Approximate values from a learned model:

| Compound | Symmetry | System | Method | Remark | Result |
|---|---|---|---|---|---|
| La6RuGa2 | P-62m | - | ML-r²SCAN | - | estimated band gap 0.0 eV |
| MgCN2(01-12) [R-3m] contacted by ZrTe3(001) [P21/m] | - | - | ML-r2SCAN+rVV10 with HSE06 band edges | this method failed a lab check | electron barrier 4.0 eV |
| monoclinic Nb4NiRu5 | C2/m | - | ML-r²SCAN | - | plasma frequency 3.1 eV |
| La(001) on LiCl(110) (rock salt structure) | - | - | ML-r2SCAN+rVV10 with HSE06 band edges | - | electron barrier 2.3 eV |
| Ag3Al on amorphous Al2O3 | - | - | ML-r²SCAN | a learned potential made the glass; this method failed a lab check | effective work function 4.0 eV |
| TiAl3(001) [I4/mmm] grown on BaMg2P2(0001) [P-3m1] | - | - | ML-r2SCAN+rVV10 | this method failed a lab check | work of separation 1.5 J/m² |
| amorphous 89ZrO2·11MgO | - | - | ML-r²SCAN | a learned potential made the glass | static dielectric constant 23 |
| monoclinic LiNO2·H2O | P21/c | - | ML-HSE06 | - | estimated band gap 4.8 eV |
| trigonal ThSiO4 | P3121 | - | ML-HSE06 | - | estimated band gap 6.7 eV |
| cubic Sr4SnAs4 | P-43n | - | ML-HSE06 | - | estimated band gap 1.5 eV |
| monoclinic Pb4SeBr6 | Cm | - | ML-HSE06 | - | electronic permittivity 5.8 |
| orthorhombic Ag2HgSiS4 | Pmn21 | Hg_Ag center | ML-HSE06 | further charges may be stable | transition level above valence band (+1/0) 1.6 eV |
| amorphous Ti38Nb27Ta19Bi16 oxide | - | - | ML-r²SCAN | a learned potential made the glass | static dielectric constant 27 |
| Hf6Ru5Ir | Immm | - | ML-r²SCAN | - | estimated band gap 0.0 eV |
| Zn(0001)/phosphorene monolayer contact | - | - | ML-r2SCAN+rVV10 | - | unrelaxed work of separation 0.5 J/m² |
| orthorhombic Ag2GaS3 | Pmm2 | - | ML-r²SCAN | - | estimated band gap 0.0 eV |